Estimates, from a fitted model

# ML-estimated bandgap [eV]; ML-estimated formation energy [eV/atom]; ML-estimated room-temperature thermal conductivity [W/(m K)]; ML-estimated atomic volume [Å³]; ML-estimated tensile modulus [GPa]
Ga₂.₇FeAl₀.₃ | 0.39 -0.21 6.0 15.80 174
Mg4Ta2TiO11 | 3.86 -3.16 2.88 10.68 233
Eu₂In₆Ge₃S₁₄ | 1.72 -0.91 0.95 22.9 61
Nd₃Mo(BrO₂)₃ [P6₃/m] | 2.88 -2.91 1.38 16.98 100
KEuHo₄ErO₉ | 3.46 -3.67 2.10 14.77 157
RbTmZnSe₃ [Cmcm] | 2.54 -1.59 1.18 27.9 44.7
B₀.₉Fe₀.₁VO₄ | 2.22 -2.42 5.2 12.14 83
Pt₀.₀₂Ti₀.₉₈O₂ | 3.10 -3.22 7.3 10.64 271
CuSbSO | 1.48 -0.74 1.22 16.29 82
Ga₀.₀₄In₀.₉₆As | 0.44 -0.29 12.1 27.7 72
Ba₂MgSO₆ | 5.71 -2.76 3.00 13.39 141
Ag₃As₀.₀₅Sb₀.₉₅S₃ | 1.94 -0.20 0.296 22.0 17.9
TiBe₂Cr₄W₂O₁₆ | 2.13 -2.50 3.17 10.22 243
NaCdAs0.95V0.05O4 | 3.84 -1.72 2.59 13.48 77
Ga₀.₁₆Tl₁.₈₄Se₃ [P6₁] | 1.21 -0.30 0.354 28.7 25.9
KPW₂O₉ | 3.50 -2.34 2.35 14.15 90
Cs3AgSn3Se8 [P4/nbm] | 1.78 -0.79 0.415 34.1 23.2
Cs₂PdIBr₅ | 1.39 -1.12 0.501 35.1 16.8
Ca₀.₇₉Sr₀.₂₁MnO₃ [Pnma] | 1.47 -2.58 2.62 10.60 246
BaFBiS₂ [P4/nmm] | 1.11 -1.91 1.26 24.8 62
CsSnI0.9Cl2.1 | 2.13 -1.44 0.57 37.7 23.8
NaLaO₂ | 5.24 -2.96 3.30 15.98 111
In₀.₆Ga₀.₄Sb | 0.33 -0.16 6.1 31.8 64
Sb1.88Sc0.12S3 | 1.60 -0.38 1.01 24.2 39.6